AgNaLiSb [No. 11] by ML-r2SCAN+rVV10 shifted to the HSE06 gap => birefringence at 589 nm 0.97
C21H14N2O3 [P21] by ML-r2SCAN+rVV10 shifted to the HSE06 gap => birefringence at 589 nm 0.47
Ag2Li5Ba8As7 [No. 5] by ML-r2SCAN+rVV10 shifted to the HSE06 gap => birefringence at 589 nm 0.44
Ca3Tm4O9 [R32] by ML-r2SCAN shifted to the HSE06 gap => birefringence at 589 nm 0.0245
Mg3Cs2TeAs4 [No. 21] by ML-r2SCAN+rVV10 shifted to the HSE06 gap => birefringence at 589 nm 0.39
La8Hf3GeMoO23 [No. 11] by ML-r2SCAN shifted to the HSE06 gap => birefringence at 589 nm 0.035
NaPrP4O12 [C2/c] by ML-r2SCAN shifted to the HSE06 gap => birefringence at 589 nm 0.027
IrAlF6 [No. 15] by ML-r2SCAN+U shifted to the HSE06 gap => birefringence at 589 nm 0.0214